Estimated by a model fitted to DFT

Within ML-predicted HSE06, the Cl-on-C substitution paired with Te at a site normally held by C at nearest-neighbour distance in 3C-SiC is found to have a binding energy (positive if they attract) (Fermi level at mid-gap) of -1.58 eV.

Within ML-estimated HSE06, Br at a site normally held by O immediately neighbouring a single W atom replacing Hf in monoclinic HfO2 [P21/c] is found to have a binding energy (positive if they attract) (Br_O(+3) + W_Hf(+2) → Br_O–W_Hf(+5)) of -1.17 eV.

Within ML-estimated HSE06, a nearest-neighbor pair of a fluorine interstitial and yttrium at a gallium site in wurtzite GaN [P63mc] is found to have a binding energy (positive if they attract) (between neutral defects) of 0.71 eV.

The Cl_O-Be_i complex in θ-Al2O3 was studied in ML-HSE06, where its binding energy with the Fermi level at the conduction band's bottom equals 0.6 eV.

Within ML-estimated HSE06, an interstitial Fe atom next to an empty Si lattice site in diamond cubic Si [Fd-3m] is found to have a binding energy for E_F pinned at the valence band's top of 1.27 eV.

A nearest-neighbor pair of a Cr_i interstitial and an Al atom at an interstitial site in wurtzite AlN was studied in estimated HSE06, where its binding energy with the Fermi level at the valence band's top equals -2.71 eV.

N on P's site next to interstitial Co in zinc-blende InP was studied in ML-HSE06, where its binding energy of the pair in charge state +2 equals 0.13 eV.

The Al_Si-Cd_Si complex in α-quartz SiO2 was studied in estimated HSE06, where its binding energy (positive if they attract) (Fermi level at the valence band's top) equals 1.07 eV.

Interstitial Li as a nearest neighbour of Si occupying one C site in diamond was studied in surrogate HSE06, where its association energy for Si_C(0) + Li_i(0) → Si_C–Li_i(0) equals 0.49 eV.